Estimates for ideal, clean interfaces

We ran estimated r²SCAN+rVV10 on Pnnm Ti2Se(110) on P-3m1 HfTe2(0001) and found that its work of separation is 1.5 J/m².

We ran estimated r²SCAN+rVV10 on Pd(001) on Sr-ended SrZrO3(010) (orthorhombic perovskite structure) (remark: this method failed a lab check: a work of adhesion's change between two substrates) and found that its work of separation is 1.3 J/m².

We ran estimated r²SCAN+rVV10 on Fm-3m KI(100) on P42/mcm AgTaF6(001) and found that its work of separation is 0.54 J/m².

We ran estimated r²SCAN+rVV10 on Pm3̄m YbIn(100) on a P6̄m2 WC(101̄0) substrate and found that its work of separation is 3.12 J/m².